Surrogate-model predictions

A Hf–Fe defect pair (Hf_W–Fe_W) in tungstenite (WS₂) (space group P6₃/mmc) was studied in estimated HSE06 (remark: shallow levels aren't counted), where its transition level above valence band (0/-1) equals 0.2 eV.